# Approximate values from a learned model for real and hypothetical materials (not calculations)

We ran ML-DFT-r2SCAN on FeAg$_{2}$SiS$_{4}$ (I$\bar{4}$2m, no. 121) (T/K = 300) and found that its κ$_{lat}$ without phonon-isotope scattering is 1.30 W/m-K.